Estimates, from a fitted model

# ML-estimated room-temperature resistivity [μΩ cm]; ML-estimated formation energy [eV/atom]; ML-estimated Young modulus [GPa]; ML-estimated thermal conductivity κ [W/(m K)]; ML-estimated highest phonon frequency [cm-1]
NiDyAs 110, -1.09, 142, 8.3, 210
Nb4.7223Ta0.0477Te4 [I4/m] 230, -0.45, 109, 4.61, 240
Bi4Mo4O11 140, -1.55, 146, 4.57, 660
ZrTiTaNbLaC5 69, -0.79, 340, 15.5, 720
HfSi0.5802C0.3868 38, -0.90, 270, 26.0, 590
Mn5SiGe2 [I4/mcm] 200, -0.26, 183, 6.7, 400
CrGaPt 100, -0.43, 144, 11.5, 230
LiNbB2 33, -0.60, 252, 42.8, 860
Zn2Zr6Li8Si4Ge5 80, -0.65, 160, 4.67, 440
Gd3Sb5S [P63/mcm] 140, -1.12, 78, 6.6, 250
TaGeAs 200, -0.46, 233, 9.5, 280
V5Cl3 100, -0.87, 77, 4.66, 390
ZrGe5 49, -0.33, 156, 18.0, 270
Mg0.03Zr0.97H1.96 [I4/mmm] 40, -0.57, 81, 25.7, 1400
Bi2Zn4O 190, -0.39, 52, 1.36, 340
Ta2VMn 35, -0.12, 192, 27.0, 300
Ba3Ir4Pb13 130, -0.29, 56, 6.4, 150
AgAl3Ti [Cmcm] 43, -0.31, 155, 20.4, 360
LuRu5 35, -0.06, 243, 25.4, 280
SrAs6Pd4 [C2/c] 77, -0.56, 107, 8.0, 250
V3Se 90, -0.47, 244, 10.7, 340
YbHg0.6Te0.4 62, -0.95, 65, 9.9, 120
ZrPd2 49, -0.77, 110, 17.7, 190
W5Dy9O5 [P4/n] 170, -1.37, 136, 3.22, 400